# ML estimates (not simulated directly)

When cubic intermetallic NiPdZnAl (No. 216) is calculated with ML-r2SCAN meta-GGA, the lowest plasmon is 15.9 eV.

When LaAg5Mg2 (Immm) is calculated with ML-r2SCAN meta-GGA, the reflectance (650 nm) is 78.4 %.

We ran ML-r²SCAN+rVV10 with HSE06 band edges on C2/c niobium pentoxide (111) on Pnma calcium scandate (001) and found that its conduction offset (film less substrate) is -1.68 eV.

We ran ML-r2SCAN meta-GGA on cubic intermetallic TaMnLiGa (No. 216) and found that its rms Fermi velocity is 3.79 ×10⁵ m/s.

We ran ML-r2SCAN meta-GGA on orthorhombic La₂Au₂Ge₃ (lanthanum gold germanide) (No. 63) and found that its least unscreened plasma energy over polarisations is 1.97 eV.

We ran ML-r2SCAN meta-GGA on hexagonal intermetallic SrPt₃Co₂ (No. 191) and found that its reflectance (633 nm) is 63.1 %.

We ran ML-r2SCAN meta-GGA on trigonal CuGa₂Mn₃Sb₂Se₃S₉ (No. 163) and found that its estimated gap slope with log volume is 2.52 eV.

We ran ML-r2SCAN meta-GGA on tetragonal Cr₂MnGaN (chromium manganese gallium nitride) (No. 123) and found that its bulk over shear modulus is 1.58.

We ran ML-r²SCAN shifted to the HSE06 gap + spin-orbit coupling on rhombohedral Cs₆PbBr₈ (cesium lead bromide) (No. 148) and found that its direct absorption at 589 nm is 0.0 per μm.

When triclinic CdCs₃PTe₇ (No. 2) is calculated with ML-r²SCAN + spin-orbit coupling, the r2SCAN gap with the coupling is 1.13 eV.

When orthorhombic LaMg₂NbSb₄ (lanthanum magnesium niobium antimonide) (No. 31) is calculated with ML-r2SCAN meta-GGA, the electron polaron binding is 12 meV.

When orthorhombic BaHoAlO₄ (barium holmium aluminum oxide) (No. 19) is calculated with ML-HSE06 hybrid DFT, the refractive index is 1.87.

We ran ML-r²SCAN+rVV10 on the (310) surface of CsYHf2Te6 (Cmc21) (from the bulk band edges) and found that its electron affinity is 4.03 eV.

We ran ML-r2SCAN meta-GGA on hexagonal intermetallic CaMgTl (No. 189) and found that its isochoric specific heat at 298 K is 0.267 J/(g K).

When triclinic BaAg₂GeCl₆ (No. 2) is calculated with ML-r²SCAN+rVV10, the estimated least direct gap is 3.33 eV.

When CaScZnAl (F-43m) is calculated with ML-r2SCAN meta-GGA, the interband ε2 (1.25 eV) is 15.6.

We ran ML-r²SCAN+rVV10 shifted to the HSE06 gap on orthorhombic Ra₂HgS₅ (radium mercury sulfide) (No. 62) and found that its onset of direct absorption at 10 per μm is 3.48 eV.

We ran ML-r²SCAN+rVV10 on Mg4Te3Se (P-43m) and found that its formation energy with spin-orbit coupling is -1.12 eV/atom.

When TeS (P3221) is calculated with ML-r2SCAN meta-GGA, the hole density of states mass is 1.52 m_e.

When monoclinic CaMgUO₅ (calcium magnesium uranium oxide) (No. 15) is calculated with ML-r²SCAN shifted to the HSE06 gap + spin-orbit coupling, the refractive index at long wavelengths is 1.88.

When hexagonal GdLiP (gadolinium lithium phosphide) (No. 194) is calculated with ML-r2SCAN meta-GGA, the log moment slope with log volume is 0.08.

When Hf3IrRh2Pt3 (P-62m) is calculated with ML-r2SCAN meta-GGA, the mean sound speed is 2.37 km/s.

When ZrNiIr (Imma) is calculated with ML-r2SCAN meta-GGA, the elastic constant (C12) is 142 GPa.

When a Li-on-Hg substitution in tetragonal MgHgSn₂As₄ (magnesium mercury tin arsenide) (No. 82) (in the growth that favours it most) is calculated with ML-r²SCAN+rVV10 with HSE06 band edges (remark: further charges may be stable), the formation energy with Fermi level at valence band top (charge -1) is 0.81 eV.